According to ML-r2SCAN+rVV10, orthorhombic Ba9Ca3P8 [Pccn] has an effective mass (holes) of 1.75 m₀.
According to ML-r2SCAN+rVV10, monoclinic CeMnCl6 [C2/m] has an effective mass (holes) of 2.66 m₀.
According to ML-r2SCAN+rVV10, monoclinic Ag2Ga2Te3S [C2] has an effective mass (holes) of 0.48 m₀.
At the ML-r2SCAN+rVV10 level, monoclinic C10H10Cl4N4Zn [C2/c] shows an effective mass (holes) of 6.1 m₀.